Properties predicted by machine learning for materials that may not exist

With ML-r2SCAN, we obtain for the (111) face of monoclinic MgSi2O5 (P2/c, #13) a γ_surf of 1.20 J m-2.
With ML-r2SCAN, we obtain for the (02-21) face of rhombohedral NiPt2Au (R-3m, #166) a γ_surf of 1.55 J m-2.
Calculations on the (31-1) face of monoclinic InAl3Se6 (Pc, #7) with ML-r²SCAN+rVV10 yield a γ_surf of 0.57 J m-2.
With ML-r2SCAN, we obtain for the (01-18) face of rhombohedral Hf2Mg2V2N7 (R-3m, #166) a γ_surf of 1.16 J m-2.
With ML-r²SCAN+rVV10, we obtain for the (10-10) face of trigonal Fe4AlGe (P3m1, #156) a γ_surf of 2.05 J m-2.
Calculations on the (010) face of orthorhombic Fe3Ir (Immm, #71) with ML-r2SCAN yield a γ_surf of 2.54 J m-2.
With ML-r2SCAN, we obtain for the (10-11) face of rhombohedral Ta7Al2C5 (R-3m, #166) a γ_surf of 2.45 J m-2.
Calculations on the (001) face of monoclinic SrCu2(TeO3)2Cl2 (P21, #4) with ML-r2SCAN yield a γ_surf of 0.36 J m-2.
Calculations on the (213) face of tetragonal BaZnSb2 (I4/mmm, #139) with ML-r2SCAN yield a γ_surf of 0.50 J m-2.
With ML-r2SCAN, we obtain for the (10-10) face of hexagonal Ba3Cr2WO9 (P63/mmc, #194) a γ_surf of 1.21 J m-2.
With ML-r²SCAN+rVV10, we obtain for the (01-13) surface of Cd2Zn2Ta2O9 (P-3c1) a γ_surf of 1.18 J m-2.
With ML-PBEsol, we obtain for the (20-21) surface of Ta2CuGa3 (P63/mmc) a γ_surf of 1.93 J m-2.